monoclinic YAgTh2Te6 in No. 12, (11-2) surface
functional: ML-r²SCAN
VBM depth below vacuum: 5.36 eV

perovskite lanthanum tantalum oxynitride in No. 74, (011) surface
functional: ML-r2SCAN+rVV10
VBM depth below vacuum: 4.85 eV

monoclinic Rb6Bi2As4Se21 in No. 15, (001) surface
functional: ML-r²SCAN
VBM depth below vacuum: 4.95 eV

orthorhombic NH4CsF2 in No. 62, (031) surface
functional: ML-r²SCAN
VBM depth below vacuum: 6.73 eV

Zn2Ca2As2O in I4/mmm, (001) surface
functional: ML-r²SCAN
VBM depth below vacuum: 3.46 eV

orthorhombic Mn2HgMgTe2S2 in No. 31, (010) surface
functional: ML-r²SCAN
VBM depth below vacuum: 5.68 eV

triclinic Tl3AuTe3 in No. 2, (001) surface
functional: ML-r2SCAN+rVV10
VBM depth below vacuum: 4.46 eV

Sr2IrO5 in I4mm, (001) surface
functional: ML-r²SCAN
VBM depth below vacuum: 4.07 eV

monoclinic Ca3MgSn2O8 in No. 15, (001) surface
functional: ML-r²SCAN
VBM depth below vacuum: 5.27 eV

hexagonal boric oxide in No. 169, (11-20) surface
functional: ML-r²SCAN
VBM depth below vacuum: 8.34 eV

NaSc(SO4)2 in C2/m, (001) surface
functional: ML-r²SCAN
VBM depth below vacuum: 6.44 eV

AlAsO4 in P3121, (01-12) surface
functional: ML-r²SCAN
VBM depth below vacuum: 8.10 eV

cubic Ba3V4CoF24 in No. 221, (221) surface
functional: ML-r²SCAN
VBM depth below vacuum: 5.83 eV

CaSb2O6 in I4/mmm, (001) surface
functional: ML-r²SCAN
VBM depth below vacuum: 6.80 eV

monoclinic BaTi(VO4)2 in No. 12, (101) surface
functional: ML-r²SCAN
VBM depth below vacuum: 7.41 eV

tetragonal CsAuI2Cl in No. 139, (001) surface
functional: ML-r2SCAN+rVV10
VBM depth below vacuum: 5.29 eV